film of orthorhombic Ta3S2(010) on rhombohedral GaBO3(10-11)
functional: ML-r2SCAN+rVV10
remark: this method failed a lab check
work of separation: 0.38 J/m²

amorphous Si0.63Al0.37O1.412N0.269
functional: ML-r2SCAN+rVV10
remark: a learned potential made the glass
density: 2.64 g/cm³

thallium hafnium oxide (Tl2Hf3O7) [P-1]
functional: ML-r2SCANh
remark: without LO-TO splitting
highest zone-center phonon frequency: 794 cm⁻¹

barium niobium tungsten nitride (Ba2NbWN5) [Cmc21]
functional: ML-r2SCAN
estimated band gap: 2.06 eV

nickel gold fluoride (NiAuF) [Cmc21]
functional: ML-HSE06
estimated band gap: 0.00 eV

La3Sc7Pt4 intermetallic [C2/m]
functional: ML-r2SCAN
estimated band gap: 0.00 eV

amorphous Mg62Si38 oxynitride with 17% N
functional: ML-r2SCAN with HSE06's shift
remark: a learned potential made the glass; this method failed a lab check
estimated Tauc gap: 4.87 eV

a-Y0.6Si0.4O1.7 on Si3Ge
functional: ML-r2SCAN with hybrid band edges
remark: a learned potential made the glass; this method failed a lab check
electron barrier: 2.39 eV

amorphous 95.9ZnO-2La2O3-2TiO2 (mol%)
functional: ML-r2SCAN with HSE06's shift
remark: a learned potential made the glass; this method failed a lab check
estimated Tauc gap: 2.35 eV

Al(111) on ZrO2(−111) (baddeleyite structure)
functional: ML-r2SCAN+rVV10
remark: this method failed a lab check
work of separation: 1.10 J/m²

Cs3ReO5 [P212121], (010) surface
functional: ML-r2SCAN
ionization potential: 3.87 eV

NH4SbCl6 [P21]
functional: ML-r2SCAN+rVV10
estimated band gap: 2.45 eV